compound & space group & case & theory & remark & result \\
\hline
LaSc$_2$As$_2$P & F-43m, cubic & - & ML-HSE06, on the structure from B3LYP & - & electronic contribution to the relative permittivity at the HSE06 level 12.5 \\
CuAu$_6$Zn$_8$ & R-3, rhombohedral & - & ML-DFT-r2SCAN & - & bulk modulus B$_0$ 117 GPa \\
Pbcn Mo2C(010) on R-3m TlBiS2(0001) & - & - & ML-r²SCAN+rVV10 & this method failed a lab check & work of separation 1.53 J m-2 \\
PbTiO3/CaZrO3 on BaSnO3(001) & - & - & an ML model of a dielectric-dependent hybrid + SOC & this method failed a lab check & conduction band offset ΔE$_c$ (positive if lower in PbTiO$_3$) 2.25 eV \\
MgAg(100) [Pm-3m] grown on GaN(10-10) [P6$_3$mc] & - & - & ML-r²SCAN+rVV10 & this method failed a lab check & work of separation 1.85 J m-2 \\
Ga$_4$CuBiB$_2$ & P4/mmm, tetragonal & - & ML-DFT-r2SCAN & - & bulk modulus B$_0$ 87 GPa \\
ZnGaAsS & R3m, rhombohedral & Ni at the Ga position, in the growth limit that most favours this defect & ML-r²SCAN with HSE06 band edges & further charges may be stable & E$_{form}$ (E$_F$ at midgap) 0.95 eV \\
CdS/In$_{0.25}$Al$_{0.625}$Ga$_{0.125}$As heterojunction grown on GaAs(001) & - & - & ML-HSE06 + SOC & this method failed a lab check & conduction band offset ΔE$_c$ (positive if lower in CdS) 0.98 eV \\